Learned estimates of DFT results for materials that may not exist

ML-r²SCAN run on TlRe3Sn3Se8Cl3 (P-1), at 300 K finished: isotopically pure lattice thermal conductivity = 0.6 W/(m·K)
ML-r²SCAN run on Nb2LaO6Cl (No. 62), temp. 300 K finished: isotopically pure lattice thermal conductivity = 2.7 W/(m·K)
ML-r²SCAN+rVV10 run on Y3TmCu3NiBi5 (I-43d), at 300 K finished: isotopically pure lattice thermal conductivity = 2.1 W/(m·K)
ML-r²SCAN run on Al2Sr3O6 (No. 139) finished: isotopically pure average lattice thermal conductivity at 300 K (r2SCAN, BTE) = 9 W/(m·K)
ML-r²SCAN run on Ta2SiO7 (No. 1), temp. 300 K finished: isotopically pure lattice thermal conductivity = 7 W/(m·K)
ML-r²SCAN run on TiMgO3 (No. 161) finished: isotopically pure average lattice thermal conductivity at 300 K (r2SCAN, BTE) = 12 W/(m·K)
ML-r²SCAN+U run on GaBaCuF6 (No. 123), temp. 300 K finished: isotopically pure lattice thermal conductivity = 1.0 W/(m·K)
ML-r²SCAN+rVV10 run on RhNb2TaO4F10 (No. 8), temp. 300 K finished: isotopically pure lattice thermal conductivity = 2.8 W/(m·K)